Estimated by a model fitted to DFT

{"compound": "Cu2O", "space_group": "Pn-3m", "system": "Pt in interstitial configuration carrying total charge +1, cuprite", "method": "estimated HSE06", "migration energy [eV]": 0.88}
{"compound": "LiTaO3", "space_group": "R3c", "system": "rhenium migration by the interstitial mechanism, rhombohedral, charge +3", "method": "estimated r2SCAN", "diffusion barrier [eV]": 2.18}
{"compound": "cubic Y₂O₃", "space_group": "Ia-3", "system": "vanadium diffusing interstitially, bixbyite, 1+ charge state", "method": "ML-predicted DFT-HSE06", "migration barrier [eV]": 1.87}
{"compound": "wurtzite zinc oxide", "space_group": "P63mc, #186", "system": "vanadium interstitial migration, q = +1", "method": "ML-r2SCAN meta-GGA", "migration barrier [eV]": 0.98}